Q: What does ML-r²SCAN+rVV10 with HSE06 band edges give for Fm-3m SrO(100) on P63/mmc LiO(0001), fit 2?
A: The valence offset (film less substrate) is 0.15 eV.

Q: What does ML-r²SCAN+rVV10 with HSE06 band edges give for ZnAl2O4(110) (Fd-3m) deposited on CaTe(100) (Fm-3m)?
A: The valence offset (film less substrate) is -3.24 eV.

Task: estimate the ML-r²SCAN+rVV10 with HSE06 band edges result for NaO(10-10) (P-62m) deposited on HfO2(101) (P42/nmc).
Answer: valence offset (film less substrate) 1.00 eV

Q: What does ML-r²SCAN+rVV10 with HSE06 band edges give for Ba2BiSbO6(10-11) (R-3) deposited on BaTiO3(100) (P4mm), fit 2?
A: The valence offset (film less substrate) is 1.47 eV.

Task: estimate the ML-r²SCAN+rVV10 with HSE06 band edges result for Pb3O4(100) (Pbam) deposited on BaTiO3(11-20) (R3m).
Answer: valence offset (film less substrate) 0.81 eV

Q: What does ML-r²SCAN+rVV10 with HSE06 band edges give for Al5C3N(0001) (P63/mmc) deposited on TiO2(101) (I41/amd)?
A: The valence offset (film less substrate) is 2.87 eV.

Task: estimate the ML-r²SCAN+rVV10 with HSE06 band edges result for SnO2(100) (P42/mnm) deposited on LiRhO2(10-14) (R-3m).
Answer: valence offset (film less substrate) -2.01 eV

Q: What does ML-r²SCAN+rVV10 with HSE06 band edges give for Si3Ge(112) (P-4m2) [diamond structure (110)] deposited on HoNiSb(110) (F-43m) (remark: 4f levels left out)?
A: The valence offset (film less substrate) is -0.04 eV.

Q: What does ML-r²SCAN+rVV10 with HSE06 band edges give for SrHCl(001) (P4/nmm) deposited on Ca2Si(011) (Pnma), fit 2?
A: The valence offset (film less substrate) is -4.40 eV.

Q: What does ML-r²SCAN+rVV10 with HSE06 band edges give for AgGaTe2(101) (I-42d) deposited on GaAs(110) (F-43m)?
A: The valence offset (film less substrate) is -0.06 eV.

Q: What does ML-r²SCAN+rVV10 with HSE06 band edges give for Si3Ge(112) (P-4m2) [diamond structure (110)] deposited on SnS(100) (Pnma)?
A: The valence offset (film less substrate) is 0.31 eV.

Q: What does ML-r²SCAN+rVV10 with HSE06 band edges give for Amm2 SrNb6O16(010) on Pnma NdInO3(100) (remark: 4f levels left out)?
A: The valence offset (film less substrate) is 0.10 eV.

Task: estimate the ML-r²SCAN+rVV10 with HSE06 band edges result for KTbS2(10-14) (R-3m) deposited on Si2N2O(010) (Cmc21) (remark: 4f levels left out).
Answer: valence offset (film less substrate) 0.63 eV

Q: What does ML-r²SCAN+rVV10 with HSE06 band edges give for ZnCO3(10-14) (R-3c) deposited on Sn2S3(101) (Pnma)?
A: The valence offset (film less substrate) is -2.93 eV.

Q: What does ML-r²SCAN+rVV10 with HSE06 band edges give for PbF4(001) (I4/mmm) deposited on SnTe(100) (Fm-3m)?
A: The valence offset (film less substrate) is -4.06 eV.

Task: estimate the ML-r²SCAN+rVV10 with HSE06 band edges result for Pb2OClF(111) (Cmme) deposited on AlSb(111)B (F-43m), fit 2.
Answer: valence offset (film less substrate) -2.30 eV

Task: estimate the ML-r²SCAN+rVV10 with HSE06 band edges result for Ga2O3(100) (C2/m) deposited on CaAl4O7(100) (C2/c).
Answer: valence offset (film less substrate) -0.43 eV

Task: estimate the ML-r²SCAN+rVV10 with HSE06 band edges result for BaCu2O2(112) (I41/amd) deposited on BeS(100) (F-43m).
Answer: valence offset (film less substrate) 0.29 eV

Q: What does ML-r²SCAN+rVV10 with HSE06 band edges give for BaSrTi2O6(110) (I4mm) [perovskite (100)] deposited on Sr3As4(110) (Fdd2)?
A: The valence offset (film less substrate) is -2.90 eV.

Q: What does ML-r²SCAN+rVV10 with HSE06 band edges give for MgGeAs2(110) (I-42d) deposited on GdGaO3(001) (Pnma) (remark: 4f levels left out)?
A: The valence offset (film less substrate) is 3.10 eV.

Task: estimate the ML-r²SCAN+rVV10 with HSE06 band edges result for BiInO3(100) (Pna21) deposited on Xe(100) (Fm-3m).
Answer: valence offset (film less substrate) 1.39 eV

Task: estimate the ML-r²SCAN+rVV10 with HSE06 band edges result for BN(100) (F-43m) deposited on AlGaAs2(100) (P-4m2) [zincblende (110)].
Answer: valence offset (film less substrate) -1.78 eV

Q: What does ML-r²SCAN+rVV10 with HSE06 band edges give for Pmc21 AlInN2(100) [wurtzite (11-20)] on Pna21 MgSiN2(010)?
A: The valence offset (film less substrate) is 0.71 eV.

Q: What does ML-r²SCAN+rVV10 with HSE06 band edges give for SnTe(100) (Fm-3m) deposited on SnF3(100) (Fm-3m)?
A: The valence offset (film less substrate) is 3.59 eV.

Q: What does ML-r²SCAN+rVV10 with HSE06 band edges give for Ga4GeO8(20-1) (C2/m) deposited on ZnS(110) (F-43m), fit 2?
A: The valence offset (film less substrate) is -2.78 eV.

Q: What does ML-r²SCAN+rVV10 with HSE06 band edges give for KNdS2(0001) (R-3m) deposited on Si(111) (Fd-3m) (remark: 4f levels left out)?
A: The valence offset (film less substrate) is 0.06 eV.

Q: What does ML-r²SCAN+rVV10 with HSE06 band edges give for Ho2O2Se(0001) (P-3m1) deposited on GaP(110) (F-43m), fit 3 (remark: 4f levels left out)?
A: The valence offset (film less substrate) is -0.30 eV.

Q: What does ML-r²SCAN+rVV10 with HSE06 band edges give for LaFeO3(100) (Pnma) deposited on CuGaS2(110) (I-42d)?
A: The valence offset (film less substrate) is -1.91 eV.

Task: estimate the ML-r²SCAN+rVV10 with HSE06 band edges result for P63/mmc K3P(0001) on Pnma PbBr2(101).
Answer: valence offset (film less substrate) 2.96 eV

Task: estimate the ML-r²SCAN+rVV10 with HSE06 band edges result for MgRh2O4(100) (Fd-3m) deposited on Hg2GeSe4(001) (I-4).
Answer: valence offset (film less substrate) -0.26 eV

Task: estimate the ML-r²SCAN+rVV10 with HSE06 band edges result for CuSbS2(001) (Pnma) deposited on MgAl2O4(110) (Fd-3m).
Answer: valence offset (film less substrate) 2.73 eV

Q: What does ML-r²SCAN+rVV10 with HSE06 band edges give for Sb2Te3(0001) (R-3m) deposited on HfGeO4(112) (I41/a)?
A: The valence offset (film less substrate) is 3.24 eV.